# Machine-learning estimates

When Cs vacancy in CsHgSb [I4/mmm] (in the growth that favours it most) is calculated with ML-r²SCAN with HSE06 band edges (remark: further charges may be stable), the defect formation enthalpy with the Fermi energy at midgap is 0.9 eV.

We ran ML-r²SCAN+rVV10 with HSE06 band edges on interstitial H in Ra2TiS4 [P21/m] (in the growth that favours it most) (remark: further charges may be stable) and found that its defect formation enthalpy with the Fermi energy at midgap is 1.5 eV.

We ran ML-r²SCAN with HSE06 band edges on O on Si's site in Si [P63/mmc] (in the growth that favours it most) (remark: further charges may be stable) and found that its defect formation enthalpy with the Fermi energy at midgap is 3.4 eV.

When an Au interstitial defect (Auᵢ) in CdZn₄Se₅ [I-4m2, no. 119] (defect formation energy minimized over growth conditions) is calculated with ML-r²SCAN with HSE06 band edges (remark: further charges may be stable), the defect formation enthalpy with the Fermi energy at midgap is 1.6 eV.

We ran ML-r²SCAN+rVV10 with HSE06 band edges on interstitial Cu in Se [P3121] (in the growth that favours it most) (remark: further charges may be stable) and found that its defect formation enthalpy with the Fermi energy at midgap is 1.2 eV.

We ran ML-r²SCAN with HSE06 band edges on Cu on Zn's site in CuZn2AlS4 [I-42m] (in the growth that favours it most) (remark: further charges may be stable) and found that its defect formation enthalpy with the Fermi energy at midgap is -0.3 eV.

When O at the As position (O_As) in K₃AlAs₂ [P-1, no. 2] (defect formation energy minimized over growth conditions) is calculated with ML-r²SCAN+rVV10 with HSE06 band edges (remark: further charges may be stable), the defect formation enthalpy with the Fermi energy at midgap is 0.6 eV.

We ran ML-r²SCAN with HSE06 band edges on N at the Se position (N_Se) in zinc(II) selenide (ZnSe) [F-43m, no. 216] (defect formation energy minimized over growth conditions) (remark: further charges may be stable) and found that its defect formation enthalpy with the Fermi energy at midgap is 1.7 eV.

We ran ML-r²SCAN+rVV10 with HSE06 band edges on N at the S position (N_S) in MgCd₃S₄ [P-43m, no. 215] (defect formation energy minimized over growth conditions) (remark: further charges may be stable) and found that its defect formation enthalpy with the Fermi energy at midgap is 2.9 eV.

We ran ML-r²SCAN+rVV10 with HSE06 band edges on Sr at the K position (Sr_K) in KNaTe [Pnma, no. 62] (defect formation energy minimized over growth conditions) (remark: further charges may be stable) and found that its defect formation enthalpy with the Fermi energy at midgap is -0.5 eV.

When the Si vacancy (V_Si) in PbCuCdSiO₄ [I-4, no. 82] (defect formation energy minimized over growth conditions) is calculated with ML-r²SCAN with HSE06 band edges (remark: further charges may be stable), the defect formation enthalpy with the Fermi energy at midgap is 3.8 eV.

We ran ML-r²SCAN with HSE06 band edges on Na at the Sn position (Na_Sn) in distrontium stannate (Sr₂SnO₄) [Cmce, no. 64] (defect formation energy minimized over growth conditions) (remark: further charges may be stable) and found that its defect formation enthalpy with the Fermi energy at midgap is 1.5 eV.

We ran an ML model of the study of a defect (r²SCAN, against HSE06's band edges) on S at the P position (S_P) in Sr₂HgP₂ [I4/mmm, no. 139] (remark: further charges may be stable) and found that its defect formation energy (DFE) with E_F at the center of the band gap, under defect-favoring growth conditions is 1.2 eV.

When interstitial Co in MgIn2Sb2Te [Cmc21] is calculated with an ML model of the study of a defect (r²SCAN+rVV10, against HSE06's band edges) (remark: further charges may be stable), the defect formation energy (DFE) with E_F at the center of the band gap, under defect-favoring growth conditions is 2.1 eV.

We ran ML-r²SCAN with HSE06 band edges on an O-on-F antisite (O_F) in SmMoO₄F [C2/m, no. 12] (defect formation energy minimized over growth conditions) (remark: further charges may be stable) and found that its defect formation enthalpy with the Fermi energy at midgap is 1.7 eV.

We ran ML-r²SCAN with HSE06 band edges on a Ca self-interstitial (Caᵢ) in Ca₃CdO₄ [Imm2, no. 44] (defect formation energy minimized over growth conditions) (remark: further charges may be stable) and found that its defect formation enthalpy with the Fermi energy at midgap is 2.2 eV.

We ran ML-r²SCAN with HSE06 band edges on the Cu vacancy (V_Cu) in CuPa₃O₈ [P2₁/c, no. 14] (defect formation energy minimized over growth conditions) (remark: further charges may be stable) and found that its defect formation enthalpy with the Fermi energy at midgap is -0.3 eV.

When C at the As position (C_As) in Sr₃AlAs₃ [Cmce, no. 64] (defect formation energy minimized over growth conditions) is calculated with ML-r²SCAN+rVV10 with HSE06 band edges (remark: further charges may be stable), the defect formation enthalpy with the Fermi energy at midgap is 1.8 eV.

When the Hf vacancy (V_Hf) in K₁₅Hf₄Sn₂F₃₉ [C2/m, no. 12] (defect formation energy minimized over growth conditions) is calculated with ML-r²SCAN with HSE06 band edges (remark: further charges may be stable), the defect formation enthalpy with the Fermi energy at midgap is 2.4 eV.

We ran ML-r²SCAN with HSE06 band edges on an Al self-interstitial (Alᵢ) in AlIn₂N₃ [C2/m, no. 12] (defect formation energy minimized over growth conditions) (remark: further charges may be stable) and found that its defect formation enthalpy with the Fermi energy at midgap is 2.3 eV.

When interstitial H in LaYTe2S2O12 [P-421m] (in the growth that favours it most) is calculated with ML-r²SCAN with HSE06 band edges (remark: further charges may be stable), the defect formation enthalpy with the Fermi energy at midgap is 0.8 eV.

We ran an ML model of the study of a defect (r²SCAN, against HSE06's band edges) on a Pb interstitial defect (Pbᵢ) in Ba₃BeO₄ [R-3c, no. 167] (remark: further charges may be stable) and found that its defect formation energy (DFE) with E_F at the center of the band gap, under defect-favoring growth conditions is 3.4 eV.

We ran ML-r²SCAN+rVV10 with HSE06 band edges on the Se vacancy (V_Se) in GeAs₄Se₈ [F-43m, no. 216] (defect formation energy minimized over growth conditions) (remark: further charges may be stable) and found that its defect formation enthalpy with the Fermi energy at midgap is 0.8 eV.

We ran ML-r²SCAN with HSE06 band edges on Mg at the Cu position (Mg_Cu) in Cu₂Al₂Se₃S [C2, no. 5] (defect formation energy minimized over growth conditions) (remark: further charges may be stable) and found that its defect formation enthalpy with the Fermi energy at midgap is 0.8 eV.